Output of a DFT surrogate for known or invented materials (not calculations)

According to ML-r2SCAN+U, LaBiIrFeO6 [Cc] has a m_h* of 4 m0.

According to ML-r2SCAN+U, TiBPO4(OH)2 [P3221] has a m_h* of 4 m0.

According to ML-r2SCAN, Mg2ZnO3 [Imm2] has a m_h* of 2.1 m0.

At the ML-r2SCAN+rVV10 level, C12H14N2S6 [P-1] shows a m_h* of 4 m0.

According to ML-r2SCAN+rVV10, C9H7NO4Zn [C2/c] has a m_h* of 8 m0.

At the ML-r2SCAN+rVV10 level, Ba3CeSe7S [Fdd2] shows a m_h* of 3.2 m0.

At the ML-r2SCAN level, Y4N2S3 [Pnnm] shows a m_h* of 1.0 m0.

At the ML-r2SCAN level, MgBe4CN2 [P63/mmc] shows a m_h* of 0.9 m0.

According to ML-r2SCAN, Cs2TeF6 [P63mc] has a m_h* of 13 m0.

According to ML-r2SCAN+rVV10, Na4SnSe4 [Pnma] has a m_h* of 1.7 m0.

At the ML-r2SCAN+rVV10 level, LaAlSe2 [P21/m] shows a m_h* of 0.4 m0.

At the ML-r2SCAN+rVV10 level, BaY2Se4 [P42] shows a m_h* of 1.0 m0.

At the ML-r2SCAN+rVV10 level, EuLu2Se4 [Pnma] shows a m_h* of 16 m0.

At the ML-r2SCAN+U level, MgNb2NiF12 [R-3m] shows a m_h* of 17 m0.

At the ML-r2SCAN level, LiMg4CrF12 [C2/m] shows a m_h* of 35 m0.

According to ML-r2SCAN, RbSnO(PO4) [Pna21] has a m_h* of 7 m0.

According to ML-r2SCAN, Y2Sc3Al2B3O15 [I41/amd] has a m_h* of 4 m0.

According to ML-r2SCAN, BiMg15ScSi7O32 [C2/c] has a m_h* of 7 m0.

At the ML-r2SCAN+rVV10 level, Cs2KInBr6 [I4/m] shows a m_h* of 3 m0.

At the ML-r2SCAN+U level, Fe3(BS3)F3 [P63/m] shows a m_h* of 10 m0.

At the ML-r2SCAN level, Ca23CuHf4O32 [Cm] shows a m_h* of 22 m0.

At the ML-r2SCAN+U level, Sc2MnV4O10 [C2/m] shows a m_h* of 8 m0.

At the ML-r2SCAN+rVV10 level, ordered TbI0.5Cl2.5 [Pm] shows a m_h* of 1.5 m0.

At the ML-r2SCAN level, RaReO4 [I41/a] shows a m_h* of 15 m0.